{"compound": "AlTa7O19", "space_group": "P-6c2", "method": "ML-r2SCAN+rVV10", "G-modulus [GPa]": 49}
{"compound": "NiCo3F12", "space_group": "C2/c", "system": "(100) facet, from the bulk band edges", "method": "ML-r2SCAN+U", "ionization potential [eV]": 9.79}
{"compound": "FeF2", "space_group": "C2/m", "method": "ML-r2SCAN+U+rVV10", "remark": "without LO-TO splitting", "highest optical phonon frequency at Γ [cm^-1]": 482}
{"compound": "Ca16Hf15TeO48", "space_group": "P1", "method": "ML-r²SCAN", "remark": "without LO-TO splitting", "highest optical phonon frequency at Γ [cm^-1]": 774}
{"compound": "amorphous Zn30In29Ge26Sn15 oxide", "method": "ML-r2SCAN+rVV10", "remark": "a learned potential made the glass", "density [g/cm3]": 5.87}
{"compound": "P63/mmc BN(0001) on Pm-3m ScF3(100)", "method": "ML-r2SCAN+rVV10", "remark": "this method failed a lab check", "work of interfacial separation [J/m^2]": 0.19}
{"compound": "Mg2Al2O5", "space_group": "P-3m1", "method": "ML-r²SCAN", "estimated energy band gap [eV]": 3.86}
{"compound": "Zn in hcp Co at 500 K", "method": "ML-r²SCAN", "free energy change per solute atom on segregation from the bulk to grain boundaries [eV]": -0.13}